Source of all values: a machine-learned model estimating the named method's output, not calculations or measurements. Some random noise has been added.

With ML-predicted HSE06, the pair binding energy (energy of the isolated neutral defects minus that of the neutral pair) for Pd at a site normally held by Cd and one As atom in place of a host Te atom side by side in zinc-blende CdTe is 1.3 eV.
The value we adopt for the ML-predicted HSE06 pair binding energy (energy of the isolated neutral defects minus that of the neutral pair) of the Zr interstitial in the first coordination shell of one Zr atom in place of a host Si atom in Si (Fd-3m) is 1.5 eV.
The ML-predicted r2SCAN segregation energy (best interface site versus semiconductor bulk, negative values favour pile-up) for the Nb3Ge/Si(001) interface with Ga on the Si sublattice (remark: an idealized interface) is -0.8 eV.
In this work, the work of separation (relaxed, with the impurity staying on whichever surface gives the lower energy) for TiN(001) on LaAlO3(11-20) (rhombohedral perovskite structure) with 6.2 atoms/nm² of Mg between them (remark: this method failed a lab check: a work of adhesion's change between two substrates) at the ML-predicted r2SCAN+rVV10 level is 1.0 J/m².
The ML-predicted HSE06 result for the association energy (energy released on pairing, with all species neutral) of wurtzite BeO containing Br at a site normally held by O and an interstitial Zn atom as nearest neighbours is -1.7 eV.
When TiN(001) on Ta2C(01-12) (anti-CdI2 structure) with P at an areal density of 5.9 nm^-2 between them (remark: this method has passed no lab check, and failed one on pairs that react) is treated with ML-predicted r2SCAN+rVV10, the work of separation (relaxed separated slabs minus the joined interface, per unit area, with the impurity on its preferred side) is 0.95 J/m2.
With ML-predicted r2SCAN, the interface segregation energy (lowest-energy interface site minus semiconductor bulk site) for N on a host lattice site at the interface of Yb on Ge(111) (remark: an idealized interface) is about -1.8 eV.
Result for the In-on-Si substitution in the first coordination shell of the Cd_Si substitutional defect in SiGe, ordered as zinc blende (the real alloy is random) (remark: all defects neutral), ML-predicted HSE06 level, defect-defect binding energy: 0.3 eV.
Within ML-predicted HSE06, the trapping energy (energy released when the neutral cluster binds one more neutral interstitial) for the complex formed when an extra vanadium atom between lattice sites joins a complex of one vacancy and two Bi on adjoining lattice sites in silicon comes to 2.3 eV.
Here the relaxed film-substrate work of separation for an overlayer of La(001) on B-ended TiB2(0001) (aluminium diboride structure) with 9.5e14 Al atoms per square centimetre at the buried interface (remark: not checked against measurements) is given by ML-predicted r2SCAN as 3.2 J/m².
For the W(110)/SiO2(0001) (quartz structure) boundary decorated with 2.4 Si atoms per square nanometre (remark: not checked against measurements), ML-predicted r2SCAN gives the relaxed work of separation (cost per unit area of detaching the film, with the impurity on the more favourable face) as about 0.2 J/m².
Result for a single Cr atom replacing Zn and substitutional Ni on the Zn site in adjacent positions in the ZnTe (F-43m) lattice, ML-predicted HSE06 level, pair binding energy (neutral charge states, negative if unbound): 0.76 eV.
Applied to an interstitial O atom and one C atom in place of a host Sn atom on neighbouring sites in litharge-type SnO, ML-predicted HSE06 gives the neutral-pair binding energy as about 1.6 eV.
Based on ML-predicted r2SCAN+rVV10, the relaxed interfacial work of separation for the Rh(001)-on-SiO2(0001) (quartz structure) interface carrying H impurities at 5.8e14 cm⁻² (remark: this method failed a lab check: a work of adhesion's change between two substrates) is estimated at 0.2 J/m2.
We report the ML-predicted r2SCAN+rVV10 relaxed separation work (lower of the values for leaving the impurity on the film or on the substrate) for a layer of Mo(110) on a substrate of Sr-ended SrZrO3(101) (orthorhombic perovskite structure) with S at 3.0 atoms per nm² sandwiched between them (remark: this method failed a lab check: a work of adhesion's change between two substrates) as 0.6 J/m².
Property: segregation energy (best interface site versus semiconductor bulk, negative values favour pile-up); system: a single Ta interstitial where HfH2 meets Si(001) (remark: an idealized interface); ML-predicted r2SCAN value: about -1.8 eV.
